ML estimates for materials that may not exist (not calculations).

Crystal & Space group & Functional & Shear elastic modulus [GPa] \\
\hline
Ba3Ni3GeO8 & Pnma & ML-PBEsol & 40.6 \\
Tm$_2$PdPt & Fm$\bar{3}$m & ML-r²SCAN & 39.9 \\
Ca5La5Ga12Si8 & Immm & ML-r²SCAN & 47.5 \\
C$_{13}$H$_{10}$ClN$_3$O$_3$ & C2 & ML-r²SCAN+rVV10 & 5.7 \\
ordered Ti$_{0.1875}$Zr$_{0.8125}$ & C2/m & ML-r²SCAN+rVV10 & 41.1 \\
Au$_2$ScSnC & P4/mmm & ML-r²SCAN & 40.7 \\
Ba2HfCdO5 & Pmc21 & ML-r²SCAN+U & 45.1 \\
Y$_8$Cr$_4$Pd$_3$WC$_{12}$ & I4/m & ML-r²SCAN & 83 \\
RbLuF$_4$ & Cmcm & ML-r²SCAN & 16.1 \\
Sc4AsTe2S & P2/m & ML-r²SCAN+rVV10 & 52 \\
ScPTeS3 & I-4 & ML-r²SCAN+rVV10 & 10.2 \\
Ni$_4$Cu$_8$Al$_3$Sn & Pm$\bar{3}$m & ML-r²SCAN & 47.5 \\